According to ML-r²SCAN, Sn solute in Cu at 400 K has an intergranular segregation free energy of -0.63 eV.
According to ML-r²SCAN, O solute in Al at 900 K has an intergranular segregation free energy of -0.29 eV.
At the ML-r²SCAN level, Bi solute in hcp Co at 400 K shows an intergranular segregation free energy of -0.96 eV.
According to ML-r²SCAN, B solute in Ir at 750 K has an intergranular segregation free energy of -1.62 eV.